Surrogate-model predictions

alpha-SnO, Li–O complex (Li_i–O_i) / estimated HSE06 hybrid DFT (remark: shallow levels aren't counted) / (+/-) charge transition level above the VBM: 0.28 eV
beta-Si3N4 in No. 176, Na–vacancy complex (Na_Si–V_Si) / surrogate HSE06 hybrid DFT (remark: shallow levels aren't counted) / (+/0) charge transition level below the CBM: 5.07 eV
GaN, defect pair of a Cu interstitial defect and a vanadium interstitial defect / estimated HSE06 hybrid DFT (remark: shallow levels aren't counted) / (4+/3+) charge transition level above the VBM: 0.81 eV
Ge, Cl–Cu complex (Cl_i–Cu_i) / ML-estimated HSE06 hybrid DFT / binding energy (positive if bound) for neutral defects: 0.49 eV
orthorhombic NiSi in No. 62, migration of the Pt_Si–V_Si pair / surrogate r2SCAN meta-GGA / migration barrier: 1.89 eV
diamond (C), Sr–Sr complex (Sr_C–Sr_C) / ML-predicted HSE06 hybrid DFT / binding energy (positive if bound) for Sr_C^{0} + Sr_C^{+} → (Sr_C-Sr_C)^{+}: 7.28 eV
CdTe, migration of the I_Te–V_Te pair, q=-1 / ML-predicted HSE06 hybrid DFT / migration barrier: 2.05 eV
zinc-blende BN in No. 216, interstitial Ru (Ru_i) diffusion, q=+1 / ML-r2SCAN meta-GGA / migration barrier: 1.89 eV